formula  symmetry  theory  gap to the next-higher conduction band [eV]
C8H12Cl2Se  C2/c  ML-r2SCAN+rVV10  0.02
K2NaInF6  Fm-3m  ML-r2SCAN meta-GGA  3.75
AgAlBi$_4$S$_5$Se$_3$  No. 9  ML-r2SCAN+rVV10  0.27
BeCd$_3$N$_{16}$Sc$_8$Zr$_4$  No. 13  ML-r2SCAN meta-GGA  0.16
TlCaLaBr6  P-31c  ML-r2SCAN+rVV10  0.00
BaBi$_6$O$_{20}$V$_4$  No. 2  ML-r2SCAN meta-GGA  0.03
Ca13Zn13BiH18NO12  P-1  ML-r2SCAN+rVV10  0.32
BeHgS$_2$  No. 156  ML-r2SCAN meta-GGA  2.03
Ba$_3$Bi$_2$S$_4$Se$_2$  No. 166  ML-r2SCAN+rVV10  0.47
K2PdW3O12  R-3m  ML-r2SCAN meta-GGA  0.09
AcKO$_4$Sn  No. 11  ML-r2SCAN+rVV10  1.58
LuSbI₆  C2, No. 5  ML-r2SCAN+rVV10  0.06